Formula  Theory  Remark  Result
amorphous Ge38Ga10Se45Te7  ML-r²SCAN+D3  a learned potential made the glass  estimated bandgap without tail states 1.5 eV
a-As19Ga15Ge18Se48  ML-DFT-HSE06  a learned potential made the glass  estimated bandgap without tail states 2.0 eV
a-Al0.77Si0.19La0.04O1.595  ML-DFT-HSE06  a learned potential made the glass  estimated bandgap with tail states 5.4 eV
a-Al0.56Si0.44OxNy (N/(N+O) = 0.21)  ML-DFT-HSE06  a learned potential made the glass  estimated bandgap with tail states 4.5 eV